# Values estimated by a neural network for real and hypothetical materials (not first-principles results)

Compound; Symmetry; Theory; Electronic permittivity by r2SCAN
tetragonal Ga11InCu4As8S8; P-4m2; ML-DFT (r2SCAN); 10.0